Estimates, from a fitted model

compound | ML-estimated energy gap [eV]
K4SnSe4 | 2.3
LiK2Sb | 1.3
Li₆Ti₃Te₃N₄O₂₄ | 3.5
Zr₅TaO₁₂ | 4.1
La₀.₄₈Bi₁.₅₂S₃ | 0.9
Pr₀.₆Y₀.₄H₃ | 2.3
Bi₀.₇₇Dy₀.₂₃VO₄ | 2.6
Tl2SiSe3 | 1.7
O₆CrBa₄ | 1.9
Ca₁.₉Ba₀.₁ScSbO₆ [Fm3̄m] | 3.8
Pr3F2Se2NbO4 | 1.9
Al4GaSbTe9 | 1.1
KCaSb | 1.4
AgGeS₄Y [P2₁/c] | 2.6
Sr₃Sb₂ | 1.2
Li2CoGe3S8 | 2.4